Estimated by a model fitted to DFT

NbP(001) covered by LaGa₂(101̄2) by surrogate r2SCAN+rVV10 => W_sep 2.78 J/m^2